Estimates, from a fitted model

compound | ML-estimated band gap [electronvolts]
K2Cu2Hg3Cl12: 2.64
La₃Ga₅GeO₁₄: 4.87
RbCdAs: 0.42
As₂InNd: 0.53
SnIn3FeSe7 (P63): 1.24
Eu₆I₇: 1.73
CoSBr: 1.73
KLuGeTe₃: 1.19
SrP6: 1.70
NCl₃: 3.74
CrCuPSe₅: 1.00
Cd₂.₂₅Mg₀.₇₅Sb₂: 0.38
Cr₆CoGe₂Se₁₄: 0.78
RbTbGeSe4: 2.19
Sb₂Fe₃O₄Cl₄: 2.34
GeSiTe₃: 0.81
MgSnAs₂ (Fm-3m, no. 225): 1.05
Cd₀.₉₈Zn₀.₀₂S: 2.45
K2SnP2S6: 2.62
Ca₁.₉₉Sr₀.₀₁Nb₂O₇: 3.89
Li₇Co₂O₆: 1.92
LiMgAlF₆: 12.54
KSi2As3: 1.34
Br₃N: 2.75